ML estimates for possibly hypothetical materials:

| crystal | space group | case | theory | remark | charge-state transition level (+/0) referenced to the VBM [eV] |
|---|---|---|---|---|---|
| tetragonal MgGa2Se4 (magnesium gallium selenide) | No. 111 | fluorine atom occupying a selenium lattice site | ML-DD-RSH-CAM | further charges may be stable | 1.98 |